| formula | symmetry | case | method | remark | result |
|---|---|---|---|---|---|
| amorphous Pd56P34Al10 oxide | - | - | ML-r²SCAN+rVV10 | a learned potential made the glass | density (d) 4.4 g/cm³ |
| AuGa3N20O56 | #5 | - | ML-r²SCAN+rVV10 | - | m_h 26 m_e |
| nickel monoboride/N-terminated diamond(001) Schottky contact | - | - | ML-r²SCAN with HSE06 band edges | this method failed a lab check | electron Schottky barrier 3.3 eV |
| PtCo5 | #38 | - | ML-PBEsol | - | bulk resistivity at room temperature 5 μΩ cm |
| titanium(0001) on niobium carbide (001) | - | - | ML-r²SCAN+rVV10 | this method failed a lab check | work of separation 4.0 J/m² |
| PbZnO6H6(0001) | #148 | - | ML-r²SCAN+rVV10 | - | γ_surf 0.3 J/m² |
| thallium(10-10) contact to single-layer arsenene | - | - | ML-r²SCAN+rVV10 | - | ideal work of separation (unrelaxed) 0.4 J/m² |
| ordered Hg0.2Zn0.8Se | #160 | - | ML-r²SCAN+rVV10 | without LO-TO splitting | highest Γ-point phonon frequency 243 cm⁻¹ |
| amorphous B73W22H5 at 2.212 g/cm³ | - | - | ML-r²SCAN+rVV10 | a learned potential made the glass | E_form 0.1 eV atom⁻¹ |
| melt-quenched amorphous Si52Ge48 | - | - | ML-r²SCAN | a learned potential made the glass | ε(0) 17 |
| La2Ac6Te6H6S3 | #2 | - | ML-r²SCAN | - | m_h 1.2 m_e |
| gallium phosphide (110) deposited on bismuth oxyfluoride (001) | - | - | ML-r²SCAN+rVV10 | this method failed a lab check | work of separation 0.5 J/m² |
| B16Se15C | #8 | - | ML-r²SCAN+D4 | - | modulus of rigidity (G) 45 GPa |
| RhZr5 | #12 | - | ML-r²SCAN | - | plasma frequency 3.8 eV |
| Rh6V7 | #166 | - | ML-r²SCAN | - | plasma frequency 2.3 eV |
| RuAl(110) on B2O3(01−11) (trigonal boria structure) | - | - | ML-r²SCAN+rVV10 with HSE06 band edges | - | electron Schottky barrier 3.3 eV |
| CsRb2Ta3S15 | C2/m | - | ML-r²SCAN | - | modulus of rigidity (G) 8 GPa |
| SbScSe3 | R3m | - | ML-vdW-DF-cx | - | estimated energy band gap 0.7 eV |
| zirconium monogermanide/AlGaN2(10-10) Schottky contact | - | - | ML-r²SCAN with HSE06 band edges | this method failed a lab check | electron Schottky barrier 1.6 eV |
| palladium selenite (PdSeO3) | #11 | H_i | ML-r²SCAN+rVV10 with HSE06 band edges | further charges may be stable | (+/0) donor level above the valence band 1.3 eV |
| AuRhTa6(211) | #200 | - | ML-r²SCAN | - | vacuum work function 4.1 eV |
| amorphous W83Pb5Ta5Zr7 | - | - | ML-r²SCAN | a learned potential made the glass | density (d) 16.4 g/cm³ |
| BiTlSeS2 | #71 | - | ML-r²SCAN+rVV10 | - | m_h 0.4 m_e |
| ordered Cu2S0.5Se2.5 | #132 | - | ML-r²SCAN | - | formation enthalpy -0.1 eV atom⁻¹ |